Surrogate-model predictions

Crystal  Symmetry  System  Functional  Remark  Result
ferroelectric orthorhombic hafnia  -  Mo_Hf-Y_Hf associate  ML-hybrid DFT (HSE06)  shallow levels aren't counted  transition level above valence band (-4/-5) 5.65 eV
zinc telluride  F-43m  germanium–vacancy pair moving on the zinc sublattice, zinc-blende, 2- charge state  surrogate DFT (r2SCAN)  -  migration barrier 1.55 eV
lithium tantalate  R3c  interstitial zirconium (Zr_i) diffusion, rhombohedral, 4+ charge state  estimated DFT (r2SCAN)  -  migration barrier 3.38 eV
zincblende aluminum arsenide  -  Li_Al-Ti_Al associate  ML-predicted hybrid DFT (HSE06)  shallow levels aren't counted  transition level above valence band (-1/-2) 1.74 eV
wurtzite gallium(III) nitride  P63mc  substitutional titanium impurity at the gallium site adjacent to a vanadium interstitial  estimated hybrid DFT (HSE06)  -  binding energy (positive if they attract) (Fermi level at the conduction band's bottom) 1 eV
bixbyite indium(III) oxide  Ia-3  B_In-Se_O associate  ML-predicted hybrid DFT (HSE06)  shallow levels aren't counted  transition level above valence band (+2/0) 1.57 eV
titanium  P63/mmc  selenium–vacancy pair moving on the titanium sublattice, hcp  estimated DFT (r2SCAN)  -  migration barrier 1.04 eV
zincblende gallium(III) arsenide  F-43m  In_Ga-Si_As associate  estimated hybrid DFT (HSE06)  -  binding energy (positive if they attract) (Fermi level at the conduction band's bottom) -0.04 eV
β-Ga2O3  C2/m  Na on Ga's site next to Zn on Ga's site  ML-predicted hybrid DFT (HSE06)  -  binding energy (positive if they attract) (Fermi level at the host's own trapped hole's level) 0.54 eV
IGZO  P2/m  N_O-W_Ga associate, long-range-ordered alloy  surrogate hybrid DFT (HSE06)  -  binding energy (positive if they attract) (between neutral defects) 1.92 eV
CuAu-type InGaAs2  -  Li_Ga-N_i associate, long-range-ordered alloy  ML-predicted hybrid DFT (HSE06)  -  binding energy (positive if they attract) (between neutral defects) 1.46 eV
aluminum oxide  C2/m  silicon–vacancy pair moving on the oxygen sublattice, θ-phase, 2+ charge state  ML-estimated DFT (r2SCAN)  -  migration barrier 2.6 eV